According to ML-GW (G0W0 from r2SCAN), Cl4Dy6H8O3 [P3m1, #156] (remark: 4f levels left out) has an estimated band gap of 4.06 eV.
According to ML-DD-r2SCANH with spin-orbit coupling, Ga2Te3 (gallium(III) telluride) [Cc, #9] has an estimated band gap of 1.30 eV.